Estimates, from a fitted model

Columns: ML-estimated highest Raman-active frequency [cm⁻¹]; ML-estimated point of fusion [kelvins]; ML-estimated heat of formation [eV/atom]; ML-estimated Debye temperature Θ_D [K]; ML-estimated hardness [HV]
Li4O5Zn3: 646 1580 -1.96 533 440
Al2Si2: 415 956 0.00 504 555
Cu1.92O0.156S0.624Cl0.3: 468 1176 -0.36 230 148
Ce0.9Bi0.1Br3: 180 995 -2.16 165 89
BaF2FeO4P: 1156 1195 -2.86 389 512
B4Co3NdO12: 1335 1534 -2.34 568 1176
ISn (C2/m, monoclinic): 120 576 -0.37 129 56
Pd2Se3Sr: 234 1235 -0.95 202 206
MgN2Zn2: 486 1578 -0.42 520 642
O18P3S2Tm3: 1378 1349 -2.78 413 471
DyMo4Na5O16: 927 1146 -2.33 360 347
Hg0.88Cd0.12Se: 188 1009 -0.28 149 46.8
TmTaO4: 819 2227 -3.57 403 516
ordered NbMnTe2.5S0.5: 327 1262 -0.64 176 228
Ba3O6Sn2Zn: 607 1432 -2.32 265 481
Cu2CdSnTe3.3S0.7: 286 953 -0.30 199 218